Learned estimates of DFT results for real and hypothetical materials

We ran ML-DFT-r2SCAN on BaNb2O6 (I4/m) (remark: without LO-TO splitting) and found that its highest zone-center phonon is 854 cm⁻¹.
When FeCr3 (Pm-3m) is calculated with ML-DFT-r2SCAN (remark: without LO-TO splitting), the highest zone-center phonon is 283 cm⁻¹.
We ran ML-DFT-HSE06 on Y4Er4GaBi7O24 (P-1) (remark: without LO-TO splitting) and found that its highest zone-center phonon is 677 cm⁻¹.
When Rb2SnCl6 (P-4) is calculated with ML-r2SCAN+rVV10 (remark: without LO-TO splitting), the highest zone-center phonon is 317 cm⁻¹.